Machine-learning estimates, not calculations

Task: estimate the surrogate HSE06 result for a complex of K at a site normally held by Hf and a single W atom replacing Hf at nearest-neighbour separation in Hf0.5Zr0.5O2 in hafnia's polar orthorhombic form, with Hf and Zr in alternate (001) planes (remark: shallow levels aren't counted).
Answer: ε(-4/-5) referenced to the valence band edge 5.31 eV

Q: What does surrogate HSE06 give for magnesium substituting for gallium next to a copper interstitial in beta-Ga2O3 (C2/m)?
A: The binding energy (positive if they attract) (Mg_Ga(-1) + Cu_i(+1) → Mg_Ga–Cu_i(0)) is 0.67 eV.

Task: estimate the ML-estimated HSE06 result for Zr on the Hf sublattice with Li on the Hf sublattice as its nearest neighbour in polar orthorhombic HfO2 (remark: shallow levels aren't counted).
Answer: -1/-3 charge-state transition energy above the VBM 1.66 eV

Q: What does estimated r2SCAN give for the 0 state of the As_Si-V_Si pair in SiC (4H)?
A: The energy barrier for diffusion (excluding formation) is 4.64 eV.

Task: estimate the surrogate HSE06 result for the F_O-Ga_Zr pair in zircon, ZrSiO4 (remark: shallow levels aren't counted).
Answer: energy of the +1/0 transition above the valence band top 0.32 eV

Task: estimate the surrogate HSE06 result for a single Ga atom replacing Al and a single Cl interstitial side by side in wurtzite AlN (P63mc) (remark: shallow levels aren't counted).
Answer: +1/0 ionization level above the VBM 3.14 eV

Q: What does estimated HSE06 give for a F_As substitution next to Si substituting for Ga in zinc-blende GaAs?
A: The binding energy with the Fermi level at mid-gap is 0.43 eV.

Task: estimate the ML-estimated HSE06 result for the nearest-neighbour pair of Ga on the Al sublattice and S substituting for O in corundum (Al2O3) (remark: shallow levels aren't counted).
Answer: transition level below conduction band (+4/+2) 7.5 eV

Q: What does ML-predicted r2SCAN give for interstitially diffusing Au in charge state -1 in InP (zinc-blende)?
A: The diffusion barrier is 0.75 eV.

Q: What does surrogate HSE06 give for a complex of Se at a N site and Y on the B site in BN (F-43m)?
A: The binding energy (positive if they attract) (Fermi level at the valence band's top) is -0.07 eV.

Q: What does estimated HSE06 give for substitutional nitrogen on the oxygen sublattice paired with interstitial potassium in wurtzite ZnO (remark: shallow levels aren't counted)?
A: The charge transition level (+1/0) below the conduction band minimum is 1.68 eV.

Q: What does surrogate HSE06 give for C on O's site next to Y on Si's site in alpha-quartz SiO2 (P3221) (remark: shallow levels aren't counted)?
A: The transition level above valence band (0/-1) is 4.68 eV.

Task: estimate the ML-HSE06 result for substitutional Hf on the Si site immediately neighbouring Nb substituting for Si in β-Si3N4.
Answer: binding energy with the Fermi level at the valence band's top 0.21 eV

Task: estimate the estimated HSE06 result for Ta occupying one Be site directly beside Ba at a site normally held by Be in wurtzite BeO (remark: shallow levels aren't counted).
Answer: +3/+2 charge-state transition energy above the VBM 3.29 eV

Q: What does ML-predicted HSE06 give for Si on N's site next to interstitial F in hexagonal GaN (remark: shallow levels aren't counted)?
A: The +2/0 ionization level above the VBM is 1.33 eV.

Task: estimate the estimated HSE06 result for the nearest-neighbour configuration of Cu on the Ca sublattice and Y occupying one Ca site in fluorite CaF2 (remark: shallow levels aren't counted).
Answer: location of ε(+1/0) above the valence band edge 3.19 eV

Q: What does estimated HSE06 give for a complex of a P_O substitution and a K_i interstitial in rutile SnO2 (P42/mnm) (remark: shallow levels aren't counted)?
A: The +1/0 level, VBM-referenced is 1.85 eV.

Q: What does ML-estimated HSE06 give for an extra, interstitial silicon atom beside a sodium interstitial in silicon?
A: The binding energy (positive if they attract) (Na_i(+1) + Si_i(+2) → Na_i–Si_i(+3)) is -0.43 eV.

Task: estimate the ML-HSE06 result for Sr substituting for Zr paired with Ta at a Zr site in monoclinic ZrO2.
Answer: complex binding energy for total charge -2 0.13 eV

Task: estimate the ML-predicted r2SCAN result for the +3 state of As interstitial in rhombohedral LiTaO3.
Answer: migration energy 1.85 eV

Q: What does ML-predicted HSE06 give for the nearest-neighbour pair of the C monovacancy and the Na_i defect in diamond?
A: The charge-neutral pair binding energy is 7.33 eV.

Task: estimate the estimated HSE06 result for mobile interstitial Ni in the +2 charge state in Cu2O (cuprite).
Answer: diffusion barrier 0.74 eV

Q: What does ML-HSE06 give for a complex of one B atom in place of a host La atom and a vacant O site at nearest-neighbour separation in hexagonal La2O3 (remark: shallow levels aren't counted)?
A: The +2/+1 thermodynamic level (from VBM) is 3.94 eV.

Task: estimate the estimated HSE06 result for Fe_Zn–V_Zn pair carrying total charge -2 in ZnTe (F-43m) (zinc-blende).
Answer: activation energy for migration 1.28 eV